Approximate values from a learned model for possibly hypothetical materials (not calculations)

- monoclinic gallium niobate (GaNbO4) in C2/m, no. 12, neutral oxygen vacancy (V_{O}), oxygen chemical potential at its upper limit: ML-DFT (r2SCAN) energy of formation 5.2 eV
- Ba3Mn3Al3Zn3N10 in P63/mmc, neutral N vacancy, N-rich: ML-DFT (PBEsol) energy of formation 1.4 eV
- hexagonal SmTaN2 in P63/mmc, no. 194, neutral nitrogen vacancy (V_{N}), nitrogen chemical potential at its upper limit: ML-DFT (r2SCAN) energy of formation 4.1 eV
- HoIrB in Pbca, neutral Ho vacancy, Ho-rich: ML-DFT (r2SCAN) energy of formation 3.7 eV
- monoclinic Cs2TeF7 in C2/c, no. 15, neutral cesium vacancy (V_{Cs}), cesium chemical potential at its upper limit: ML-DFT (r2SCAN) energy of formation 5.2 eV
- tetragonal Pt5InP in P4/mmm, no. 123, neutral platinum vacancy (V_{Pt}), platinum chemical potential at its upper limit: ML-DFT (r2SCAN) energy of formation 0.7 eV
- tetragonal YZnPO in P4/nmm, no. 129, neutral yttrium vacancy (V_{Y}), yttrium chemical potential at its upper limit: ML-DFT (r2SCAN) energy of formation 8.3 eV
- orthorhombic Na4AlNH4 in Cmc21, no. 36, neutral aluminum vacancy (V_{Al}), aluminum chemical potential at its upper limit: ML-DFT (r2SCAN) energy of formation 4.6 eV
- hexagonal V2GeS4 in P63/mmc, no. 194, neutral sulfur vacancy (Vac_{S}), sulfur chemical potential at its upper limit: ML-DFT (r2SCAN) energy of formation 2.6 eV
- tetragonal Pd5CdSe in P4/mmm, no. 123, neutral cadmium vacancy (V_{Cd}), cadmium chemical potential at its upper limit: ML-DFT (r2SCAN) energy of formation 2.7 eV
- W5Pd4Se in P4/mmm, neutral W vacancy, W-rich: ML-DFT (r2SCAN) energy of formation 1.6 eV
- orthorhombic MgSi2B12 in Imma, no. 74, neutral magnesium vacancy (V_{Mg}), magnesium chemical potential at its upper limit: ML-DFT (r2SCAN) energy of formation 2.7 eV
- trigonal La5NdAl6O18 in P321, no. 150, neutral oxygen vacancy (V_{O}), oxygen chemical potential at its upper limit: ML-DFT (r2SCAN) energy of formation 6.7 eV
- monoclinic Y6GaTe2S3 in C2/m, no. 12, neutral gallium vacancy (V_{Ga}), gallium chemical potential at its upper limit: ML-r²SCAN+rVV10 energy of formation 2.4 eV
- trigonal In2Rh in P31m, no. 157, neutral indium vacancy (V_{In}), indium chemical potential at its upper limit: ML-r²SCAN+rVV10 energy of formation 1.5 eV
- orthorhombic K2PdAs2S5 in Cmcm, no. 63, neutral sulfur vacancy (V_{S}), sulfur chemical potential at its upper limit: ML-DFT (r2SCAN) energy of formation 1.1 eV
- cubic TiGe in P213, no. 198, neutral titanium vacancy (V_{Ti}), titanium chemical potential at its upper limit: ML-DFT (r2SCAN) energy of formation 2.5 eV
- tetragonal Ga2TeSe2 in I41md, no. 109, neutral selenium vacancy (V_{Se}), selenium chemical potential at its upper limit: ML-DFT (r2SCAN) energy of formation 2.4 eV
- orthorhombic Cd3BeS4 in Pmn21, no. 31, neutral sulfur vacancy (V_{S}), sulfur chemical potential at its upper limit: ML-r²SCAN+rVV10 energy of formation 2.9 eV
- orthorhombic InBe in Pmn21, no. 31, neutral indium vacancy (V_{In}), indium chemical potential at its upper limit: ML-DFT (LDA) energy of formation 0.9 eV
- SrCa3Sn2 in Pmc21, neutral Sr vacancy, Sr-rich: ML-r²SCAN+rVV10 energy of formation 2.6 eV
- tetragonal BaCuTe2 in P4/nmm, no. 129, neutral copper vacancy (V_{Cu}), copper chemical potential at its upper limit: ML-DFT (r2SCAN) energy of formation 0.2 eV
- rhombohedral Bi2AsTe in R-3m, no. 166, neutral tellurium vacancy (V_{Te}), tellurium chemical potential at its upper limit: ML-r²SCAN+rVV10 energy of formation 0.6 eV
- orthorhombic Cr2LaZn4Si4 in Immm, no. 71, neutral lanthanum vacancy (V_{La}), lanthanum chemical potential at its upper limit: ML-DFT (r2SCAN) energy of formation 3.7 eV
- monoclinic Mn3FeGe3 in Cm, no. 8, neutral manganese vacancy (V_{Mn}), manganese chemical potential at its upper limit: ML-DFT (r2SCAN) energy of formation 0.6 eV
- rhombohedral Nd3In9Co2O24 in R3, no. 146, neutral oxygen vacancy (V_{O}), oxygen chemical potential at its upper limit: ML-DFT (r2SCAN) energy of formation 0.4 eV
- Tl2HgS2 in C2/m, neutral Tl vacancy, Tl-rich: ML-r²SCAN+rVV10 energy of formation 1.7 eV
- Pa2VO6 in Pnnm, neutral V vacancy, V-rich: ML-DFT (r2SCAN) energy of formation 1.3 eV
- hexagonal Hf3ZnC2 in P63/mmc, no. 194, neutral zinc vacancy (V_{Zn}), zinc chemical potential at its upper limit: ML-DFT (r2SCAN) energy of formation 2.0 eV
- tetragonal U2PbN2 in I4/mmm, no. 139, neutral nitrogen vacancy (V_{N}), nitrogen chemical potential at its upper limit: ML-DFT (r2SCAN) energy of formation 3.5 eV
- rhombohedral ScNb2N3 in R-3m, no. 166, neutral nitrogen vacancy (V_{N}), nitrogen chemical potential at its upper limit: ML-DFT (r2SCAN) energy of formation 3.1 eV
- orthorhombic Hf24MnGe15 in Imm2, no. 44, neutral hafnium vacancy (V_{Hf}), hafnium chemical potential at its upper limit: ML-DFT (r2SCAN) energy of formation 1.3 eV